Estimates for ideal, clean interfaces

With estimated r2SCAN+rVV10, we obtain for Cr₂AlC (0001)/RbO (011) (remark: this method failed a lab check: work of separation) a separation work of 0.78 J m⁻².